Provenance: each value below was estimated by a machine-learned model emulating the named method, and none was calculated or measured. Some random noise has been added.

This section concerns substitutional Be at the boundary between Si(111) and a film of Ta5Si3 (remark: an idealized interface), whose interface segregation energy in surrogate r2SCAN is -2.57 eV.
With exchange and correlation described by surrogate r2SCAN, the segregation energy (dopant energy at the best interface site minus that inside the semiconductor) for amorphous Sc0.8Y0.2O1.5 on Si(001) with an interstitial Ti atom at the interface (remark: an idealized interface; a learned potential made the glass) is 0.10 eV.
The segregation energy (energy change on moving the dopant from inside the semiconductor to its most stable interface site) obtained with surrogate r2SCAN for substitutional Sb on the Ge site at an interface site in the YGe/Ge(001) stack (remark: an idealized interface) is -1.2 eV.
The dopant segregation energy (positive if the dopant prefers the semiconductor interior to every interface site) that surrogate r2SCAN assigns to substitutional Ga at the interface between Hf5Si3 and Si(111) (remark: an idealized interface) is -1.11 eV.
